{"compound": "interface of InGaP (50% In) with AlAsSb (25% Sb) grown on In0.625Al0.375As(001)", "method": "ML-HSE06 with spin–orbit coupling", "predicted energy gap of AlAs0.75Sb0.25 [eV]": 1.43}
{"compound": "C15 EuPt2", "method": "ML-r²SCAN", "ε_2^inter(1.5 eV)": 25.8}
{"compound": "C16H26F2N2O16", "space_group": "P-1", "method": "ML-r2SCAN with spin–orbit coupling", "VB spin-splitting coefficient α [eV Å]": 0.0000}
{"compound": "YN", "space_group": "Fm-3m", "method": "ML-r2SCAN+rVV10", "atomic volume [Å^3/atom]": 14.7}